Estimates for ideal, clean interfaces

I4/mcm Ta2Si(101) on a R-3m RbTbS2(10-11) substrate was studied in estimated r²SCAN+rVV10 (remark: this method failed a lab check: work of separation), where its W_sep equals 1.11 J m-2.
I-4 Ni3P(110) on a P4_2/mnm RuO2(110) substrate was studied in estimated r²SCAN+rVV10, where its W_sep equals 1.65 J m-2.